Neural-network predictions for materials that may not exist (not first-principles results):

Compound, Theory, Remark, Static relative permittivity εr
a-Ti0.49Ta0.31Zr0.12Y0.08O2.12, ML-r²SCAN, a learned potential made the glass, 24.5
a-Ge0.31W0.26Te0.22Ta0.21O2.37, ML-r²SCAN, a learned potential made the glass, 12.7